Crystal; Symmetry; System; Functional; Remark; Acceptor ionization energy (0/-) [eV]
CdSnAsP; I2_12_12_1, No. 24; Li replacing Cd; ML-r²SCAN+rVV10 with HSE06 band edges; further charges may be stable; 0.01
CaTiN2; Pbca, No. 61; N vacancy; ML-r²SCAN with HSE06 band edges; further charges may be stable; 2.71
PdSe; P4_2/mbc, No. 135; Cl replacing Se; ML-DFT-HSE06; further charges may be stable; 1.07
BP; P6_3mc, No. 186; Ge replacing P; ML-r²SCAN with HSE06 band edges; further charges may be stable; 0.12
Sn7GeO16; Immm; N on Ge's site; ML-DFT-HSE06; further charges may be stable; 2.56
Cu2InAlTe4; I-42m, No. 121; Mg replacing Al; ML-DFT-HSE06; further charges may be stable; 0.05
RbTmO2; R-3m; C on O's site; ML-DFT-HSE06; "further charges may be stable; 4f levels left out"; 3.53
Na3NbO3; I-43m; N on O's site; ML-DFT-HSE06; further charges may be stable; 1.11
YInO3; P63cm; Mg on In's site; ML-r²SCAN with HSE06 band edges; further charges may be stable; 1.09
Zr15GeO32; P1, No. 1; Ge-on-Zr antisite defect; ML-r²SCAN+rVV10 with HSE06 band edges; further charges may be stable; 4.35
C16H12K2O6; P21/c; N on O's site; ML-DD-RSH-CAM; further charges may be stable; 4.01
Cu2MgO4; I41/a; Mg vacancy; ML-DFT-HSE06; further charges may be stable; 0.99